Output of a DFT surrogate for known or invented materials (not simulated directly):

HfOs2Al5 (I4/mmm, No. 139)
functional: ML-r2SCAN meta-GGA
interband part of Im ε(ω) at a photon energy of 2 eV: 19.4

Ca2AgTe4 (Fd-3m, No. 227)
functional: ML-r2SCAN meta-GGA
cohesive energy Ec including the spin-orbit interaction: 3.15 eV/atom

Li3Cu2PdO9 (Cc)
functional: ML-r2SCAN meta-GGA
minimum plasma energy ħω_p: 0.72 eV

CaMgPt2Y4 (Amm2, No. 38)
functional: ML-r2SCAN meta-GGA
CIE 1976 lightness: 78.1

Zr2Cu3AgSn4 (P-4m2, No. 115)
functional: ML-r2SCAN meta-GGA
visible light transmittance of a 10 nm film: 19.4 %

NaVSnSe4 (Pm, No. 6)
functional: ML-r2SCAN+rVV10 shifted to the HSE06 gap
estimated E_onset − Eg: 0.198 eV

Fe6Si4Pd6Rh5 (P1, No. 1)
functional: ML-r2SCAN meta-GGA
reflectance at the dip: 51.7 %

CuSO3 (Ama2, No. 40)
functional: ML-r2SCAN meta-GGA
cohesive energy: 4.10 eV/atom

Eu2RhOAg4 (P1, No. 1)
functional: ML-r2SCAN meta-GGA
solar-weighted absorptance of an optically thick sample: 49.3 %

TmIn3 (110) on a V (110) substrate
functional: ML-r2SCAN+rVV10
junction contact potential: -1.01 eV

Rb2PbTa6Cl18 (R-3)
functional: ML-r2SCAN meta-GGA
band gap pressure coefficient: -12 meV/GPa

CoGaO3 (Pna21, No. 33)
functional: ML-r2SCAN+U and HSE06
highest longitudinal piezoelectric coefficient g: 20 mV m/N

SrSc2In (Cmcm, No. 63)
functional: ML-r2SCAN meta-GGA
unscreened Drude plasma energy: 1.68 eV

GeTiAgAu (P4mm, No. 99)
functional: ML-r2SCAN meta-GGA
ρλ along the worst axis: 30.6 ×10⁻¹⁶ Ω m²

TaMo3Te4S4 (P-6m2)
functional: ML-r2SCAN+rVV10
max. phononic bandgap width: 21 1/cm

Ti5Cu2Te2 (Cmce, No. 64)
functional: ML-r2SCAN meta-GGA
width of the hyperbolic frequency range: 0.000 eV